{"compound": "Cs2GaTcN4 (100)", "space_group": "I-4", "method": "ML-r2SCAN+rVV10", "VBM depth below vacuum [eV]": 3.42}
{"compound": "amorphous P0.9Sc0.1O2.4 on GaN", "method": "ML-r2SCAN with hybrid band edges", "remark": "a learned potential made the glass; this method failed a lab check", "band offset CBM(P0.9Sc0.1O2.4) − CBM(GaN) [eV]": 4.89}
{"compound": "AuMn on amorphous Al2O3", "method": "ML-DFT-r2SCAN", "remark": "a learned potential made the glass", "rigid work of separation [J m⁻²]": 0.66}
{"compound": "Nb2CoSe", "space_group": "R-3m", "system": "(01-18) surface", "method": "ML-DFT-r2SCAN", "r²SCAN adsorption energy of OH [eV]": -1.50}
{"compound": "Ti6CN (11-21)", "space_group": "P-31c", "method": "ML-DFT-PBEsol", "γ_surf [J m⁻²]": 2.33}
{"compound": "Sr2RuO4", "space_group": "P21/c", "system": "neutral Sr vacancy, Sr-rich", "method": "ML-DFT-r2SCAN", "formation energy [eV]": 5.64}
{"compound": "LiCu3ZnSi2S7 (001)", "space_group": "Cc", "method": "ML-DFT-r2SCAN", "r²SCAN adsorption energy of CH3 [eV]": 0.83}
{"compound": "TaOsB", "space_group": "I-4m2", "method": "ML-DFT-r2SCAN", "formation energy per atom [eV atom⁻¹]": -0.53}
{"compound": "IrSi deposited on AlAs(001)", "method": "ML-DFT-r2SCAN", "γ_int [J m⁻²]": 1.36}
{"compound": "trigonal SiO2(10-10) covered by cubic HfRu(110)", "method": "ML-r2SCAN+rVV10", "remark": "this method failed a lab check", "ideal work of separation [J m⁻²]": 3.40}
{"compound": "hexagonal ZrTe(11-20) covered by cubic HoMg(111)", "method": "ML-r2SCAN+rVV10", "remark": "this method failed a lab check", "ideal work of separation [J m⁻²]": 2.16}
{"compound": "Mg2Cu on O-terminated diamond(110)", "method": "ML-DFT-r2SCAN", "γ_int [J m⁻²]": -1.76}